compound; space group; method; N(E_F) [per eV per atom]
Sc₂RhAl; P4/mmm; ML-r2SCAN; 0.519
MnGaAl2; I4/mmm; ML-r2SCAN; 0.340
Pd₂Ag₃Au₆; C2/m; ML-r2SCAN; 0.287
CuRh₇B₄; P1̄; ML-r2SCAN; 0.533
SmCoGe₂; Cmcm; ML-r2SCAN; 0.443
Hf₃Zr₂Pd₄; P2₁/c; ML-r2SCAN; 0.77
V₃CuGa₃; C2/m; ML-r2SCAN; 0.350
W₄MoGa; P2/m; ML-r2SCAN; 0.443
PtAlSn₂; I4/m; ML-r2SCAN; 0.266
Ca₅Ga₇Ni₉Bi₅; I4mm; ML-r2SCAN; 0.499
Sr₂Zn₃Al₄Si; P4̄m2; ML-r2SCAN; 0.282
Ca6PtAg3; P21/m; ML-r2SCAN; 0.531
Mn₂AuIn; P4/mmm; ML-r2SCAN; 0.423
Cu₂Sb₃₀Ru₅Au₃; P1̄; ML-r2SCAN+rVV10; 0.306
ScZrAl2; Pmmm; ML-r2SCAN; 0.624
NbGa₂Ge; P4/mmm; ML-r2SCAN; 0.462
Hf₂TiNi; P4/mmm; ML-r2SCAN; 0.84
Mg₅Sc₂Al₅Fe₆S₄; P4/mmm; ML-r2SCAN; 0.278
La2CoNiGe2; I4mm; ML-r2SCAN; 0.571
Mn₂₄Ge₁₂AuS₁₀; P4/m; ML-r2SCAN; 0.330
Sr₂Zn₂Sn; C2/m; ML-r2SCAN; 0.405
Ni₂IrRu; Pmmm; ML-r2SCAN; 1.00
SrTi₄V₆Ni₃Bi₂; P3̄m1; ML-r2SCAN+rVV10; 0.649
LuTi₆Mn₃Al₂V; P4; ML-r2SCAN; 0.691